| Formula | Space group | Case | Theory | Remark | Result |
|---|---|---|---|---|---|
| orthorhombic zirconium platinum carbide Zr$_3$PtC | Imma | (010) surface | ML-r²SCAN | - | surface energy 2.09 J/m2 |
| Ba2Cu2S3 | C2/m | interstitial H | an ML model of the study of a defect (r²SCAN+rVV10, against HSE06's band edges) | further charges may be stable | defect's formation energy in mid-gap, under the growth that favours it 1.25 eV |
| cubic zinc germanate | Fd-3m | neutral V$_{\mathrm{O}}$ defect, O-rich chemical potentials | ML-r²SCAN+U | - | formation energy 4.06 eV |
| tetragonal intermetallic PrZn$_2$Ga$_2$ | I4/mmm | (103) surface | ML-r²SCAN | - | work function 3.97 eV |